# Estimates from a network trained on simulations

We ran ML-HSE06 on a learned potential's paths on O diffusion via vacancies in zinc zirconate (R3̄) (ion charge: -2, path: the easiest) and found that its migration barrier is 0.66 eV.
We ran ML-r²SCAN on LaMo₂SbO₉ (C2/c) and found that its shear modulus is 21.2 GPa.
When the (112̄0) surface of Zr₂Fe₃Sn (P6₃/mmc) is calculated with ML-r²SCAN, the work function is 4.02 eV.
We ran ML-r2SCAN+rVV10 on CdSb₆Se₈I₄ (P1̄) and found that its hole mass is 1.15 m_e.